Surrogate-model predictions

Migration of the $\mathrm{Mn_{Si}}$–$\mathrm{Vac_{Si}}$ pair in C54 TiSi$_{2}$ (Fddd, #70) was studied in ML-predicted r2SCAN meta-GGA, where its migration barrier equals 1.23 eV.
$\mathrm{Hf_{i}}$ diffusion in Te1 Zn1 (q=+1) was studied in ML-estimated r2SCAN meta-GGA, where its migration barrier equals 1.62 eV.
Within ML-r2SCAN meta-GGA, migration of the $\mathrm{F_{O}}$–$\mathrm{Vac_{O}}$ pair in α-quartz SiO$_{2}$ (P3$_{2}$21, #154) (q=+3) is found to have a migration barrier of 2.98 eV.
$\mathrm{Hf_{i}}$ diffusion in cuprite Cu$_{2}$O (Pn$\bar{3}$m, #224) (q=+4) was studied in surrogate r2SCAN meta-GGA, where its migration barrier equals 1.01 eV.
$\mathrm{Mo_{i}}$ diffusion in Al1 N1 (q=+1) was studied in ML-HSE06 hybrid DFT, where its migration barrier equals 2.32 eV.
Within surrogate HSE06 hybrid DFT, $\mathrm{Ru_{i}}$ diffusion in zinc-blende ZnS (F$\bar{4}$3m, #216) (q=+1) is found to have a migration barrier of 0.82 eV.
Within ML-estimated r2SCAN meta-GGA, $\mathrm{O_{i}}$ diffusion in fluorite-type CaF$_{2}$ (Fm$\bar{3}$m, #225) (q=+2) is found to have a migration barrier of 1.04 eV.
Within surrogate r2SCAN meta-GGA, $\mathrm{P_{i}}$ diffusion in bulk 2H-WSe$_{2}$ (P6$_{3}$/mmc, #194) (q=+3) is found to have a migration barrier of 1.55 eV.
$\mathrm{Hf_{i}}$ diffusion in bixbyite Sc$_{2}$O$_{3}$ (Ia$\bar{3}$, #206) (q=+4) was studied in estimated r2SCAN meta-GGA, where its migration barrier equals 2.26 eV.
$\mathrm{F_{i}}$ diffusion in Ga1 Sb1 (q=-1) was studied in ML-estimated r2SCAN meta-GGA, where its migration barrier equals 0.93 eV.
Within estimated r2SCAN meta-GGA, $\mathrm{Mn_{i}}$ diffusion in bixbyite In$_{2}$O$_{3}$ (Ia$\bar{3}$, #206) (q=+4) is found to have a migration barrier of 1.33 eV.
C migration by the interstitial mechanism in CdTe (F-43m) (zinc-blende, charge -2) was studied in ML-r2SCAN meta-GGA, where its migration barrier equals 0.89 eV.
Within surrogate r2SCAN meta-GGA, migration of the $\mathrm{Sn_{Si}}$–$\mathrm{Vac_{Si}}$ pair in 3C-SiC (F$\bar{4}$3m, #216) (q=0) is found to have a migration barrier of 5.57 eV.
Within estimated HSE06 hybrid DFT, $\mathrm{Mn_{i}}$ diffusion in O1 Zn1 (q=+3) is found to have a migration barrier of 0.95 eV.
Cr migration by the interstitial mechanism in SnO2 (P42/mnm) (rutile, charge +1) was studied in ML-r2SCAN meta-GGA, where its migration barrier equals 0.31 eV.
Within surrogate r2SCAN meta-GGA, migration of the $\mathrm{Zr_{Ti}}$–$\mathrm{Vac_{Ti}}$ pair in rock-salt TiC (Fm$\bar{3}$m, #225) is found to have a migration barrier of 5.31 eV.
Within ML-estimated r2SCAN meta-GGA, Ge migration by the interstitial mechanism in TiO2 (P42/mnm) (rutile, charge +2) is found to have a migration barrier of 0.72 eV.
Migration of the $\mathrm{Re_{La}}$–$\mathrm{Vac_{La}}$ pair in hexagonal La$_{2}$O$_{3}$ (P$\bar{3}$m1, #164) (q=-1) was studied in ML-r2SCAN meta-GGA, where its migration barrier equals 2.18 eV.
Mn migration by the interstitial mechanism in LiTaO3 (R3c) (rhombohedral, charge +2) was studied in ML-r2SCAN meta-GGA, where its migration barrier equals 1.54 eV.
Within surrogate HSE06 hybrid DFT, $\mathrm{Cr_{i}}$ diffusion in corundum Al$_{2}$O$_{3}$ (R$\bar{3}$c, #167) (q=+1) is found to have a migration barrier of 2.97 eV.
$\mathrm{B_{i}}$ diffusion in Mg1 O1 (q=+1) was studied in ML-estimated r2SCAN meta-GGA, where its migration barrier equals 2.22 eV.
$\mathrm{Hf_{i}}$ diffusion in ordered zinc-blende In$_{0.5}$Ga$_{0.5}$As (P$\bar{4}$m2, #115) (q=+2) was studied in ML-predicted r2SCAN meta-GGA, where its migration barrier equals 1.16 eV.
Vanadium migration by the interstitial mechanism in BeO (P63mc) (wurtzite, charge +1) was studied in surrogate HSE06 hybrid DFT, where its migration barrier equals 1.58 eV.
Within surrogate r2SCAN meta-GGA, Ru migration by the interstitial mechanism in InP (F-43m) (zinc-blende, charge 0) is found to have a migration barrier of 0.92 eV.